Estimated by a model fitted to DFT

According to ML-predicted HSE06, the Cu_Hf-V_Hf pair in monoclinic HfO2 [P21/c] (remark: shallow levels aren't counted) has a transition level above valence band (-2/-3) of 2.21 eV.
According to surrogate HSE06, a complex of F at an interstitial site and the Mn interstitial at nearest-neighbour separation in 4H-SiC [P63mc] (remark: shallow levels aren't counted) has a E(0/-1) − E_VBM of 2.62 eV.